formula & symmetry & system & functional & remark & result \\
\hline
InGaN (18.75% In)/GaN heterostructure, pseudomorphic on In0.1Ga0.9N(0001) & - & - & ML-HSE06 + SOC & this method failed a lab check & barrier height for electrons going from the first layer to the second layer 0.5 eV \\
Cu8 Ge7 In14 O36 & P-6m2 & - & ML-r2SCAN+U+rVV10 & - & compression modulus 137 GPa \\
Ag1 Ni2 P1 S4 & Pmn2_1 & - & ML-HSE06 & - & electronic part of the relative permittivity (εel) 7.6 \\
film of Os(0001) on rutile-type SiO2(100) & - & - & ML-r2SCAN+rVV10 & this method failed a lab check & work of separation W_sep 0.5 J m⁻² \\
Se92K4S4 glass & - & - & ML-r2SCAN+rVV10 & a learned potential made the glass & volumetric mass density 4.1 g cm⁻³ \\
Ga1 Ge1 In1 Si1 Tc2 & P4mm & - & ML-HSEsol & - & electronic part of the relative permittivity (εel) 19 \\
amorphous Cr55Na27Ta11B7 oxide & - & - & ML-r2SCAN+rVV10 & a learned potential made the glass & E 42 GPa \\
amorphous Ge41S22Te23Se14 & - & - & ML-r2SCAN+rVV10 & a learned potential made the glass & energy of formation -0.1 eV/atom \\
As3 La1 Li6 & Pnma & (001) surface, from the bulk band edges & ML-r2SCAN+rVV10 & - & ionization potential 3.1 eV \\
interface between Zr0.7Ta0.3O2.15 and monolayer MoS2 & - & - & ML-r2SCAN with hybrid band edges & a learned potential made the glass; this method failed a lab check & conduction band offset (insulator minus the semiconductor) 1.6 eV \\
CaSnO3/KTa0.75Nb0.25O3 heterostructure, pseudomorphic on PbTiO3(001) & - & - & an ML model of a dielectric-dependent hybrid + SOC & this method failed a lab check & barrier height for electrons going from the first layer to the second layer -1.0 eV \\
Sr4Ti11O26 & P1 & - & ML-r2SCAN & - & static εr 41 \\
Ca3 Mn8 S16 Sr1 & Cc & - & ML-r2SCAN+U & - & predicted band-gap energy 0.3 eV \\
In1 Se3 Si1 & P-31m & F replacing Se & ML-DD-RSH-CAM & further charges may be stable & (0/+1) defect level above the top of the valence band 1.9 eV \\
Mg3TiIr4 & P4/mmm & - & ML-r2SCAN & - & predicted band-gap energy 0.0 eV \\
Ga11 O18 Si1 & Cm & - & ML-r2SCAN & - & compression modulus 164 GPa \\